Formula	Symmetry	Theory	Bulk modulus B0 [GPa]
zinc gold tin sulfide (ZnAu2SnS4)	Cmce	ML-r²SCAN	36.4
ZnAlAsS	Pmm2	ML-r2SCAN+rVV10	76
CsTb2CuSe4	P1	ML-r²SCAN	44.2
SrMn2P2	I4/mmm	ML-r²SCAN	55
aluminum titanium sulfide (AlTi3S6)	C2/c	ML-r²SCAN	79
Sc2Ti3Nb3AlO18	Cmmm	ML-r²SCAN	223
scandium cobalt germanide (Sc6Co2Ge)	Immm	ML-r²SCAN	79
CuBaSeS	R3m	ML-r²SCAN	45.9